# Approximate values from a learned model for known or invented materials

crystal & symmetry & case & theory & remark & result \\
\hline
amorphous Al39Si22Hf20B19 oxide & - & - & ML-r²SCAN with HSE06's shift & a learned potential made the glass; this method failed a lab check & predicted optical band gap (Tauc) 6.15 eV \\
amorphous B$_{29.7}$Si$_{7}$Sr$_{2.3}$O$_{60.9}$ & - & - & ML-r²SCAN with HSE06's shift & a learned potential made the glass; this method failed a lab check & predicted optical band gap (Tauc) 7.57 eV \\
Fm$\bar{3}$m SrCl$_{2}$ (110) with a R$\bar{3}$m Ba$_{2}$NF (01$\bar{1}$2) overlayer & - & - & ML-r²SCAN+rVV10 with HSE06 band edges & - & valence-band offset (Ba$_{2}$NF minus SrCl$_{2}$) 4.12 eV \\
LuFeB$_{2}$ & Amm2, orthorhombic & Fe_Lu–Lu_Fe double antisite, charge: 0 & ML-r2SCAN & - & antisite pair formation energy (nearby sites) 4.57 eV \\
junction between In$_{x}$Ga$_{1-x}$As (x = 0.5625) and AlAs$_{1-x}$Sb$_{x}$ (x = 0.75), pseudomorphic on InAs(110) & - & - & ML-HSE06 + spin-orbit coupling & this method failed a lab check & conduction-band offset (AlAs$_{0.25}$Sb$_{0.75}$ minus In$_{0.5625}$Ga$_{0.4375}$As) 1.36 eV \\
amorphous Zr$_{25}$La$_{10.7}$O$_{61.1}$N$_{3.2}$ & - & - & ML-r2SCAN & a learned potential made the glass & static dielectric constant 24.8 \\
(10$\bar{1}$2) PdRh$_{2}$ surface & P$\bar{3}$m1, trigonal & - & ML-RPBE & - & DFT-RPBE adsorption energy E$_{ads}$ of S -1.94 eV \\
junction between KTaO$_{3}$ and BaSnO$_{3}$, pseudomorphic on LaGaO$_{3}$(001) & - & - & an ML model of a dielectric-dependent hybrid + spin-orbit coupling & this method failed a lab check & valence-band offset (KTaO$_{3}$ minus BaSnO$_{3}$) 0.23 eV \\
Rb$_{2}$AlHgPS$_{6}$ & P$\bar{6}$, hexagonal & - & ML-r2SCAN & - & shear elastic modulus 7.8 GPa \\
MgZnCdO3 & C2/m & - & ML-r²SCAN and HSE06 & - & clamped-ion dielectric permittivity ε(∞) 4.01 \\
tin & P6$_{3}$/mmc, hexagonal & Si as a dilute alloying solute & ML-r2SCAN & - & ΔH$_{sol}$ (elemental solute reference) 0.92 eV \\
amorphous H44C43Si6O7 at 1.902 g/cm³ & - & - & ML-r2SCAN & a learned potential made the glass & static dielectric constant 4.89 \\
LaNb$_{3}$O$_{9}$ & P6$_{3}$/m, hexagonal & temperature: 300 K & ML-r2SCAN & - & lattice thermal conductivity without isotope scattering 1.47 W/m·K \\
TiN (100)/1L-MoSSe (S side down) junction & - & - & ML-r²SCAN+rVV10 with HSE06 band edges & this method failed a lab check & Schottky barrier Φ$_{n}$ 0.14 eV \\
amorphous AuGeSbS (atomic ratio Au:Ge:Sb:S = 30:13:52:5) & - & - & ML-r²SCAN+rVV10 & a learned potential made the glass & Young modulus 43.5 GPa \\
YCoGa$_{2}$O$_{6}$ & Pmc2$_{1}$, orthorhombic & - & ML-r2SCAN & - & formation enthalpy -2.35 eV atom⁻¹ \\